Surrogate-model predictions

formula & method & remark & work of separation [J m-2] \\
\hline
cubic YIr$_{2}$(111)/cubic TiRu(100) interface & surrogate r2SCAN+rVV10 & - & 4.17 \\
film of Ir(001) on SiO$_{2}$(001) (α-cristobalite type) & surrogate r2SCAN+rVV10 & this method failed a lab check: a work of adhesion's change between two substrates & 2.14 \\
tetragonal Zr$_{9}$S$_{2}$(101)/orthorhombic Cu$_{3}$Sn(100) interface & surrogate r2SCAN+rVV10 & - & 3.01 \\
trigonal PtSe$_{2}$(0001)/hexagonal C(0001) interface & surrogate r2SCAN+rVV10 & - & 0.33 \\